Estimates, from a fitted model

# ML-estimated volume per atom [Å³/atom]; ML-estimated bulk modulus [GPa]; ML-estimated formation enthalpy [eV/atom]
Ni$_3$Se$_{3.8}$S$_{0.2}$O$_{10}$Br$_2$: 15.18 41.9 -0.98
Pr$_4$S$_3$O$_4$: 18.99 93 -3.12
Rh3I3N: 23.4 43.9 -0.10
Sr3CaGe2O6: 16.30 75 -2.64
SrNbF7: 13.56 44.6 -3.61
Ca$_2$DyGdO$_6$: 14.32 121 -3.37
Cd$_{19}$As$_{10}$Br$_{18}$: 28.2 30.0 -0.67
TmMn: 21.3 61 -0.07
monoclinic SrCaRhSn$_2$O$_9$ (P2$_1$/c, No. 14): 12.64 137 -2.14
Na5FeC4O12: 11.61 52 -1.83
TlP$_3$O$_8$: 14.48 30.1 -2.20
Sr$_2$TbSbO$_6$: 14.20 143 -3.02
orthorhombic NaNiAl$_2$F$_9$ (C222$_1$, No. 20): 11.64 68 -3.35
N$_{16}$H$_8$Br$_8$GaS$_4$Se$_8$: 18.84 12.4 0.10
CdAs$_2$H$_6$O$_7$: 11.07 31.7 -1.14
K2Na4Pd3N12O24: 13.72 25.1 -0.67